Estimates, from a fitted model

# ML-estimated heat of formation [eV atom⁻¹]; ML-estimated thermal conductivity [W/(m K)]; ML-estimated Debye temperature θ_D [K]
Pt3Ir (space group P63cm) is 0.06, 45, 265
Na9BAs4 is -0.47, 1.5, 253
monoclinic Sc0.08In0.92Se1.6 (space group C2/m, no. 12) is -0.70, 1.1, 191
Li3AuTe2 is -0.84, 1.3, 191
TaPt is -0.65, 38, 302
CrK8O8 is -1.70, 1.4, 268
BGe3N5 is -0.38, 22, 618
Mn3HgSe is -0.30, 5.8, 239